Properties predicted by machine learning (not calculations):

SrAsO2Br (Cmcm), (112) surface, from the bulk band edges
functional: ML-HSE06
valence band maximum below the vacuum level: 6.23 eV